Estimated by a model fitted to DFT

Calculations on the Li_Zn-Ta_Zn complex in wurtzite ZnO with estimated HSE06 (remark: shallow levels aren't counted) yield a +2/+1 transition level relative to the CBM (downward) of 0.33 eV.
Calculations on Zr replacing a Ga atom paired with interstitial Cl in β-Ga2O3 with ML-estimated HSE06 (remark: shallow levels aren't counted) yield a ε(+1/0) measured down from the conduction band edge of 1.21 eV.
With ML-predicted HSE06, we obtain for the Cl_O-Cl_O complex in wurtzite BeO (remark: shallow levels aren't counted) a transition level below conduction band (0/-2) of 0.7 eV.
Calculations on O on N's site next to interstitial Be in beta-Si3N4 [P63/m] with surrogate HSE06 (remark: shallow levels aren't counted) yield a transition level below conduction band (-1/-3) of 0.59 eV.
Calculations on the 1NN complex of substitutional Sc on the Ga site with Mo substituting for Ga in wurtzite GaN with estimated HSE06 (remark: shallow levels aren't counted) yield a distance of the +3/+2 level below the conduction band of 2.39 eV.
With ML-HSE06, we obtain for the 1NN complex of one Li atom in an interstitial position with one Zr atom in place of a host Ga atom in zinc-blende GaP (remark: shallow levels aren't counted) a transition level below conduction band (+2/+1) of 0.82 eV.
With surrogate HSE06, we obtain for the C_i-Cu_i pair in cubic diamond (C) (remark: shallow levels aren't counted) a charge transition level (+1/0) below the conduction band minimum of 3.43 eV.
With ML-HSE06, we obtain for the P_In-Si_In pair in bixbyite In2O3 (remark: shallow levels aren't counted) a distance of the +3/+1 level below the conduction band of 0.23 eV.
Calculations on the Al-on-B substitution with the Na_B substitutional defect as its nearest neighbour in h-BN [P63/mmc] with ML-predicted HSE06 (remark: shallow levels aren't counted) yield a transition level below conduction band (-1/-2) of 2.6 eV.
With ML-predicted HSE06, we obtain for the Ga_P-Cu_i pair in zinc-blende InP [F-43m] (remark: shallow levels aren't counted) a charge transition level (+2/+1) below the conduction band minimum of 1.14 eV.
Calculations on the nearest-neighbour pair of one Fe atom in an interstitial position and the C-on-Al substitution in α-Al2O3 with ML-estimated HSE06 (remark: shallow levels aren't counted) yield a ε(+4/+3) measured down from the conduction band edge of 7.17 eV.
With ML-predicted HSE06, we obtain for O on Si's site next to Se on Si's site in SiGe, ordered as zinc blende (the real alloy is random) (remark: shallow levels aren't counted) a distance of the +2/+1 level below the conduction band of 0.77 eV.
Calculations on the nearest-neighbour configuration of one Ca atom in place of a host Si atom and the P_Si substitutional defect in α-quartz SiO2 [P3221] with ML-predicted HSE06 (remark: shallow levels aren't counted) yield a transition level below conduction band (+2/+1) of 7.27 eV.